Machine-learning estimates, not calculations

With ML-estimated HSE06, we obtain for Be occupying one Al site as a nearest neighbour of the Ca-on-Al substitution in rhombohedral LaAlO3 (space group R-3c) (remark: shallow levels aren't counted) a +2/+1 level relative to the VBM of 0.31 eV.

With ML-estimated HSE06, we obtain for Cl on the O sublattice directly beside a single O atom replacing Zn in zincite (ZnO) a binding energy of the pair in charge state +3 of -0.13 eV.

Calculations on a nearest-neighbor pair of a Se_O substitution and Be on the Hf site in monoclinic HfO2 (space group P21/c) with ML-HSE06 yield a binding energy (positive if they attract) (Be_Hf(0) + Se_O(+6) → Be_Hf–Se_O(+6)) of 4.78 eV.

Calculations on Y at a site normally held by Si immediately neighbouring K at an interstitial site in α-quartz SiO2 with estimated HSE06 yield a binding energy (positive if they attract) (Fermi level at the conduction band's bottom) of -0.03 eV.

With surrogate HSE06, we obtain for Mn on Al's site next to Ti on Al's site in wurtzite AlN (space group P63mc) a complex binding energy, Mn_Al(+1) + Ti_Al(+1) → Mn_Al–Ti_Al(+2) of -0.42 eV.

With ML-predicted HSE06, we obtain for a single P atom replacing C immediately neighbouring the C monovacancy in 4H-SiC (space group P63mc) a charge-conserving binding energy for P_C(+1) + v_C(-1) → P_C–v_C(0) of 1.39 eV.

Calculations on C on N's site next to Zr on Si's site in β-Si3N4 (space group P63/m) with ML-HSE06 yield a neutral-state association energy of -0.44 eV.

With ML-estimated HSE06, we obtain for the Cu_i defect immediately neighbouring a single O interstitial in bixbyite In2O3 (remark: shallow levels aren't counted) a transition level above valence band (+2/+1) of 1.31 eV.

Calculations on C on O's site next to interstitial Be in Hf0.5Zr0.5O2 in hafnia's polar orthorhombic form, with Hf and Zr in alternate (001) planes with surrogate HSE06 yield a binding energy at E_F = mid-gap of 0.81 eV.

With ML-predicted HSE06, we obtain for the Nb_Si substitutional defect next to Nb on the Si sublattice in HfSiO4 (space group I41/amd) a binding energy for E_F pinned at the valence band's top of -0.18 eV.

With ML-HSE06, we obtain for the 1NN complex of the Li interstitial with the Cu interstitial in sinoite (Si2N2O) (remark: shallow levels aren't counted) an energy of the +3/+2 transition above the valence band top of 0.1 eV.

With ML-predicted HSE06, we obtain for a complex of a C atom occupying a N site and Lu substituting for B in hexagonal BN a charge-conserving binding energy for C_N(0) + Lu_B(+2) → C_N–Lu_B(+2) of 1.68 eV.

With surrogate HSE06, we obtain for a single Sr atom replacing Si and the N_O substitutional defect side by side in zircon (ZrSiO4) a binding energy of the complex formed via N_O(0) + Sr_Si(-1) → N_O–Sr_Si(-1) of 1.44 eV.

Calculations on Y on Ga's site next to interstitial Cr in zinc-blende GaAs with ML-estimated HSE06 yield a binding energy (positive if they attract) (Y_Ga(0) + Cr_i(+1) → Y_Ga–Cr_i(+1)) of 0.21 eV.

Calculations on one W atom in place of a host Zr atom in the first coordination shell of substitutional Ca on the Zr site in monoclinic ZrO2 (space group P21/c) with surrogate HSE06 (remark: shallow levels aren't counted) yield a thermodynamic -2/-3 level above the valence band of 5.19 eV.

With surrogate HSE06, we obtain for the Ga vacancy beside Mg at a Ga site in wurtzite GaN (space group P63mc) (remark: shallow levels aren't counted) a E(-2/-3) − E_VBM of 2.14 eV.

With ML-estimated HSE06, we obtain for the nearest-neighbour configuration of C substituting for Al and a single Be atom replacing Al in α-Al2O3 a stabilization energy of the pair in Be_Al(+1) + C_Al(+2) → Be_Al–C_Al(+3) of 0.58 eV.

Calculations on a nearest-neighbor pair of interstitial carbon and bromine in place of one tellurium atom in zinc-blende CdTe (space group F-43m) with surrogate HSE06 yield a defect-pair binding energy for Br_Te(+1) + C_i(0) → Br_Te–C_i(+1) of 0.49 eV.

Calculations on substitutional Hf on the Zn sublattice diffusing with a Zn vacancy carrying total charge 0 in ZnS (space group F-43m) (zinc-blende) with ML-r2SCAN yield a migration barrier of 1.63 eV.

Calculations on the complex formed by interstitial vanadium and Zn on the Ti site in anatase (titanium(IV) oxide) with ML-predicted HSE06 hybrid DFT yield an association energy (energy cost of separating the pair) for Zn_Ti[-2] + vanadium_i[0] -> (Zn_Ti–vanadium_i)[-2] of 0.38 eV.

With ML-predicted r2SCAN, we obtain for Cr migration by the interstitial mechanism in Y3Al5O12 (space group Ia-3d) (garnet, charge +3) a migration enthalpy of 1.24 eV.

Calculations on Bi on the Ge sublattice next to Fe at an interstitial site in germanium with surrogate HSE06 yield a charge-conserving binding energy for Bi_Ge(+1) + Fe_i(0) → Bi_Ge–Fe_i(+1) of 0.05 eV.

With ML-HSE06, we obtain for the Mn_In-V_P complex in zinc-blende InP a fixed-charge binding energy (q = 0) of 0.82 eV.

Calculations on N on O's site next to Zn on O's site in crystalline InGaZnO4, with Ga and Zn ordered in rows with ML-predicted HSE06 (remark: shallow levels aren't counted) yield a transition level above valence band (+2/+1) of 1.64 eV.